ML-r2SCAN+rVV10 with HSE06 band edges predicts that P63/mmc Ti(0001) on R3m Ga3PO7(11-20) (remark: this method failed a lab check) has an electron barrier of 0.57 eV.
ML-r2SCAN gives InOF (space group #62) (at a temperature of 300 K) an isotopically pure lattice thermal conductivity of 4.1 W/(m K).
ML-r2SCAN+rVV10 gives 38.9Al₂O₃·38.9HfO₂·22.2ZrO₂ glass (remark: a learned potential made the glass) a Young's modulus of 151 GPa.
ML-r2SCAN+rVV10 with HSE06 band edges gives the hexagonal Sc₅Si₃(101̄0)/cubic BaSnO₃(110) interface (remark: this method failed a lab check) an electron barrier of -0.76 eV.
ML-r2SCAN+rVV10 gives the MgFe₂Se₄ bilayer (remark: this method failed a lab check) a work of separation of 0.318 J/m².
ML-r2SCAN predicts that the Te_Pa + Pa_Te antisite pair in PaTe₃ (space group #11) (charge: 0) has an energy to exchange two nearby atoms of 3.06 eV.
ML-r2SCAN+rVV10 gives K₈Rb₁₂Hg₅Se₁₅ (space group #9) an estimated band gap of 1.70 eV.
ML-r2SCAN gives Sr3Ni4Al2 (space group C2/m) a formation energy of -0.23 eV per atom.
ML-r2SCAN gives Sr₂Zn₄Ge₃Bi (space group #115) a bulk modulus of 59 GPa.
ML-r2SCAN with HSE06 band edges gives a Siᵢ center in Mg₃SiO (space group #62) (growth conditions most conducive to defect formation) (remark: further charges may be stable) a formation energy with Fermi level in mid gap of 3.20 eV.
ML-r2SCAN with hybrid band edges gives amorphous Hf0.7B0.3O1.59N0.18 on 4H-SiC (remark: a learned potential made the glass; this method failed a lab check) an electron barrier of 1.00 eV.
ML-r2SCAN+rVV10 predicts that SnSe(010) [Cmcm] covered by rutile-type RuO₂(110) (remark: this method failed a lab check) has a work of separation of 1.01 J/m².
ML-PBE0 predicts that MgSCl2 (space group Pmma) has a formation energy of -1.44 eV per atom.
ML-r2SCAN predicts that the (010) surface of FePO4 (space group Cc) has an ionization energy of 7.90 eV.
ML-r2SCAN predicts that the (100) surface of LaFe4Al8 (space group I4/mmm) has a surface energy of 1.47 J/m².
ML-HSE06 gives CaZn3Si4O12 (space group P1) an estimated band gap of 5.50 eV.
ML-HSE06 predicts that Rh₄W (space group #87) has an estimated band gap of 0.00 eV.
ML-r2SCAN predicts that the (001) surface of Hf₃Ti₂Mn₄ (space group #69) has a work function of 3.73 eV.
ML-r2SCAN+rVV10 with HSE06 band edges predicts that Mg(0001) on a KCl(001) substrate has an electron barrier of 2.51 eV.
ML-r2SCAN predicts that Pd8AgGe2 (space group Immm) has an estimated band gap of 0.00 eV.
ML-r2SCAN predicts that ZnSiO₃ (space group #62) has a mean linear thermal expansion at 300 K of 8.6 ppm/K.
ML-HSE06 with spin–orbit coupling predicts that the AlSb₀.₂₅As₀.₇₅/Zn₀.₂₅Cd₀.₁₈₇₅Mg₀.₅₆₂₅S₀.₃₇₅Se₀.₆₂₅ interface, coherently strained to (001)-oriented GaAs₀.₇₅Sb₀.₂₅ (remark: this method failed a lab check) has a hole barrier from the first layer into the second of 1.58 eV.
ML-GW (G0W0@r2SCAN) gives Mg₂ZrO₄ (space group #55) an estimated band gap of 6.54 eV.
ML-HSE06 gives the (100) surface of CrNbSiO6 (space group P42nm) (from the bulk band edges) an ionization energy of 8.75 eV.
ML-r2SCAN+rVV10 predicts that Ir(001) on an YVO₄(100) substrate (remark: this method failed a lab check) has a work of separation of 1.15 J/m².
ML-r2SCAN+rVV10 gives the VBr₂ bilayer (remark: this method failed a lab check) a work of separation of 0.205 J/m².
ML-r2SCAN gives amorphous Si72H28 at 1.776 g/cm³ (remark: a learned potential made the glass) a static dielectric constant of 10.0.
ML-r2SCAN predicts that ScTi4S8 (space group R-3m) has a plasma frequency of 2.69 eV.
ML-r2SCAN with HSE06 band edges predicts that vanadium incorporated on the As sublattice in Sc₂Co₂As₂O₉ (space group #55) (remark: further charges may be stable) has a transition level above valence band (0/-1) of 3.19 eV.
ML-r2SCAN gives the (110) surface of Cu₂CaGeS₄ (space group #121) (from the bulk band edges) an ionization energy of 5.07 eV.
ML-r2SCAN gives WGe2 on CdTe(001) an interface energy of 1.37 J/m².
ML-r2SCAN gives Ti3In2 (space group I4/mmm) a mean linear thermal expansion at 300 K of 10.9 ppm/K.